Surrogate-model predictions

- wurtzite GaN, nearest-neighbour pair of a single Cu atom replacing Ga and the Ga interstitial: ML-predicted HSE06 binding energy with pair and constituents neutral 6.64 eV
- 4H-SiC, single Ga atom replacing C immediately neighbouring the S-on-C substitution: ML-predicted HSE06 fixed-charge binding energy (q = +1) 0.92 eV
- C in Fd-3m, O at a C site paired with a N interstitial: estimated HSE06 binding energy with the Fermi level at the valence band's top 2.47 eV
- monoclinic ZrO2 in P21/c, Ti replacing a Zr atom beside Si on the O site: ML-predicted HSE06 binding energy associated with Si_O(+6) + Ti_Zr(0) → Si_O–Ti_Zr(+6) 1.07 eV
- diamond cubic Si in Fd-3m, Pt atom occupying a Si site paired with an extra, interstitial Ni atom: ML-estimated HSE06 binding energy for E_F pinned at mid-gap 0.53 eV
- zinc-blende GaAs in F-43m, Cl occupying one As site adjacent to O on the As sublattice: estimated HSE06 binding energy (positive if they attract) (Cl_As(+2) + O_As(+1) → Cl_As–O_As(+3)) -0.18 eV
- α-quartz SiO2, As on Si's site next to interstitial K: ML-estimated HSE06 energy lowering upon pairing, As_Si(-1) + K_i(-1) → As_Si–K_i(-2) 0.68 eV
- wurtzite AlN, Na at a site normally held by Al and the Cl_i defect side by side: ML-estimated HSE06 binding energy (positive if they attract) (Fermi level at the valence band's top) 0.82 eV
- ZrSiO4 in I41/amd, Cu on the Zr site next to N in place of one O atom: ML-HSE06 binding energy associated with Cu_Zr(-1) + N_O(+4) → Cu_Zr–N_O(+3) 3.88 eV
- monoclinic HfO2, nearest-neighbour pair of substitutional Lu on the Hf site and Be at an interstitial site: estimated HSE06 complex binding energy with E_F at mid-gap 0.67 eV
- bulk 2H-MoS2, one F atom in place of a host S atom with Nb at a site normally held by Mo as its nearest neighbour: surrogate HSE06 pair binding energy at total charge 0 0.79 eV
- tetragonal SrTiO3 in I4/mcm, Ga on Sr's site next to Re on Ti's site: estimated HSE06 binding energy (positive if they attract) (Ga_Sr(+1) + Re_Ti(0) → Ga_Sr–Re_Ti(+1)) 0.12 eV
- zinc-blende CdTe, Be on Cd's site next to F on Te's site: ML-estimated HSE06 binding energy (attraction positive) for Be_Cd(0) + F_Te(-1) → Be_Cd–F_Te(-1) 0.12 eV
- cubic In2O3, nearest-neighbour configuration of a single Si atom replacing In and a single As atom replacing In: surrogate HSE06 equilibrium binding energy at the host's own trapped hole's level 0.19 eV
- wurtzite ZnO, substitutional zirconium on the zinc sublattice paired with a missing zinc atom: surrogate HSE06 binding energy in the neutral charge state 5.47 eV
- InGaZnO4 in P2/m, P atom occupying a Zn site next to a Sn atom occupying an In site, an ordered alloy: ML-HSE06 binding energy with pair and constituents neutral -0.27 eV
- beta-Ga2O3, phosphorus substituting for gallium beside indium on the gallium site: ML-HSE06 binding energy at E_F = the host's own trapped hole's level 0.08 eV
- MgO in Fm-3m, Ba_Mg-V_Mg complex: ML-estimated HSE06 association energy for Ba_Mg(0) + v_Mg(-2) → Ba_Mg–v_Mg(-2) 0.7 eV
- CuAu-I ordered InGaAs2, Cd on Ga's site next to Zn on In's site, an ordered alloy: ML-predicted HSE06 binding energy (positive if they attract) (Cd_Ga(-1) + Zn_In(-1) + h⁺ → Cd_Ga–Zn_In(-1)) -0.03 eV
- rutile TiO2 in P42/mnm, I on O's site next to interstitial Li: ML-HSE06 pair binding energy at total charge +2 0.04 eV
- zinc-blende InP, C_In-Ga_P complex: ML-HSE06 reaction energy gain for C_In(+1) + Ga_P(-1) → C_In–Ga_P(0) 1.45 eV
- Hf0.5Zr0.5O2 in hafnia's polar orthorhombic form, with Hf and Zr in alternate (001) planes, Lu_Hf-O_i complex: ML-estimated HSE06 binding energy, neutral complex from neutral partners 0.72 eV
- SiGe, ordered as zinc blende (the real alloy is random), Pt at a site normally held by Si immediately neighbouring a vacancy left by a missing Ge atom: ML-predicted HSE06 fixed-charge binding energy for Pt_Si(0) + v_Ge(0) → Pt_Si–v_Ge(0) 2.41 eV
- α-Al2O3, nearest-neighbour pair of a single Ga atom replacing Al and Sr substituting for Al: surrogate HSE06 binding energy (attraction positive) for Ga_Al(0) + Sr_Al(+1) → Ga_Al–Sr_Al(+1) 0.17 eV